## NaCaHCl2 (space group P4/nmm, #129)
ML-r2SCAN results
hole eff. mass: 4 m0

## C2HCl5 (space group P21/c, #14)
ML-r2SCAN+rVV10 results
hole eff. mass: 6 m0

## Fr3Rb2AgSb2 (space group R-3m, #166)
ML-r2SCAN+rVV10 results
hole eff. mass: 1.2 m0

## La10MgZr7O30 (space group P3, #143)
ML-r2SCAN results
hole eff. mass: 5 m0

## TmAgP2Se6 (space group P-31c, #163)
ML-r2SCAN+rVV10 results
hole eff. mass: 2.0 m0

## MgTl2O4 (space group P-1, #2)
ML-r2SCAN+U results
hole eff. mass: 3.1 m0

## BaMgSc6SiWO16 (space group R-3, #148)
ML-r2SCAN results
hole eff. mass: 4 m0

## NbCu3Co4O12 (space group R3c, #161)
ML-r2SCAN+U results
hole eff. mass: 6 m0

## Nb2O5 (space group Pmmn, #59)
ML-r2SCAN+rVV10 results
hole eff. mass: 2.6 m0

## C2H3KN4O4 (space group P21/c, #14)
ML-r2SCAN+rVV10 results
hole eff. mass: 15 m0

## Mn2ZrS6 (space group P1, #1)
ML-r2SCAN+rVV10 results
hole eff. mass: 1.2 m0

## Rb2SrPb2O4 (space group C2/m)
ML-r2SCAN+rVV10 results
hole eff. mass: 1.9 m0

## ordered LiIn0.5Al0.5Te2 (space group I-4, #82)
ML-r2SCAN+rVV10 results
hole eff. mass: 0.8 m0

## Na2CoCl4 (space group Pnma, #62)
ML-r2SCAN+U+rVV10 results
hole eff. mass: 11 m0

## Cd2Zr3Se8 (space group C2/m, #12)
ML-r2SCAN+rVV10 results
hole eff. mass: 0.7 m0

## Cs2NiCl4 (space group Pnma, #62)
ML-r2SCAN+U+rVV10 results
hole eff. mass: 11 m0